# Properties predicted by machine learning for known or invented materials

ML-r2SCAN gives the (031) surface plane of orthorhombic strontium palladium silicide (SrPd3Si2) (Imma) a surface formation energy of 1.11 J/m2. ML-r2SCAN predicts that tetragonal Rh-Al compound Rh2Al (P42/mmc) has a bare plasma frequency ω_pl of 4.89 eV. ML-r2SCAN gives Mn2Fe11Sn6Pd3 (P4/nmm) a predicted VBM–CBM gap of 0.00 eV. ML-r2SCAN gives a neutral oxygen monovacancy in orthorhombic Ga2Li2O16TeW3 (Pnma) (O-rich conditions) a formation energy of 1.87 eV. ML-r2SCAN with HSE06 band edges predicts that interstitial H in Ag2CuAsO4 (P1) (remark: further charges may be stable) has a (0/+) donor level above the valence band of 0.99 eV. ML-r2SCAN+rVV10 predicts that triclinic C11H14N2OS (P-1) has a shear modulus of 5.4 GPa. ML-r2SCAN gives orthorhombic Mg-Pt-Al compound Mg2Pt3Al (Cmmm) an incompressibility of 159 GPa. ML-r2SCAN with hybrid band edges predicts that amorphous Zr0.6Zn0.4O1.6 on GaN (remark: a learned potential made the glass; this method failed a lab check) has a conduction-band offset ΔE_c (barrier for electrons) of 1.21 eV. ML-r2SCAN+rVV10 predicts that Fm-3m KF(100) on Fm-3m Co(110), fit 2 (remark: this method failed a lab check) has an ideal work of separation of 0.69 J/m2. ML-r2SCAN+U predicts that cubic calcium tantalum oxide (Ca2Ta2O7) (Fd-3m) has a formation energy from the elements of -3.34 eV per atom. ML-r2SCAN predicts that YMoN3 (Pna21) (at 300 K) has a κ_L (isotopically pure) of 6.1 W/mK. ML-r2SCANh predicts that Li6Mg6GaAlP8 (P-42m) has a formation energy from the elements of -0.83 eV per atom. ML-r2SCAN gives dilute-limit As incorporation in bcc Ge an enthalpy of solution from the pure element of 0.22 eV. ML-r2SCAN predicts that the (021) surface plane of orthorhombic zinc barium oxide (Zn7Ba3O2) (Cmmm) has a surface formation energy of 0.56 J/m2. ML-r2SCAN+rVV10 with HSE06 band edges gives diamond-type C(111) covered by Sb(0001) an electron barrier height of 3.89 eV. ML-r2SCAN+rVV10 gives triclinic C16H12Cl2N4Zn (P-1) a hole effective mass m_h* of 7.3 m_e. ML-r2SCAN predicts that the (001) surface plane of monoclinic B4OsPuRh5Zr (P2/m) has an electron work function of 3.67 eV. ML-r2SCAN+rVV10 predicts that the (112) surface of TlCu3S2 (C2/m) has a surface formation energy of 0.48 J/m2. ML-r2SCAN with HSE06 band edges gives the hydrogen interstitial in hexagonal magnesium cadmium selenide (Mg2CdSe3) (P63mc) (remark: further charges may be stable) a (0/+) donor level above the valence band of 1.77 eV. ML-r2SCAN+rVV10 with HSE06 band edges gives YAlO3(001) covered by CuPd(110) an electron barrier height of 3.94 eV. ML-r2SCAN predicts that orthorhombic barium strontium titanium nitride (Ba2Sr4Ti3N4) (Ccce) has a predicted VBM–CBM gap of 0.00 eV. an ML model of the study of a defect (r2SCAN, against HSE06's band edges) gives the hydrogen interstitial in orthorhombic barium bismuth oxide (Ba4Bi6O13) (Iba2) (remark: further charges may be stable) a defect formation energy E_f (E_F at midgap, most favorable chemical potentials) of 0.11 eV. ML-r2SCAN gives AuAl2 deposited on GaAs(100) an interface energy of 0.94 J/m2. ML-r2SCAN gives In(SeO3)F (P21/m) a predicted VBM–CBM gap of 3.71 eV. ML-r2SCAN predicts that a-Sr26.5Si12.1Al6.1Ti1.9O33.1N20.3 (remark: a learned potential made the glass) has a formation energy per atom of -2.35 eV per atom. ML-HSE06+D3 gives hexagonal ClSSb (P63mc) a predicted VBM–CBM gap of 1.93 eV. ML-r2SCAN+U and HSE06 gives monoclinic calcium molybdenum gallium oxide (CaMoGaO6) (C2/c) an optical permittivity ε_opt of 4.60. ML-r2SCAN predicts that orthorhombic lanthanum yttrium magnesium oxide (LaYMgO4) (P212121) has a shear modulus of 65 GPa. ML-r2SCAN+rVV10 with HSE06 band edges predicts that TaNi2(112) deposited on InPO4(001) (remark: this method failed a lab check) has an electron barrier height of 1.68 eV. ML-r2SCAN+U and HSE06 predicts that trigonal barium manganese iridium oxide (BaMnIrO6) (P312) has an ε(0) of 15.5. ML-r2SCAN with HSE06's shift gives amorphous Sn55Al30In15 oxide (remark: a learned potential made the glass; this method failed a lab check) a predicted Tauc gap of 2.69 eV. ML-r2SCAN+U and HSE06 gives triclinic K2Ni(H2P2O7)2·2H2O (P-1) an optical permittivity ε_opt of 2.28.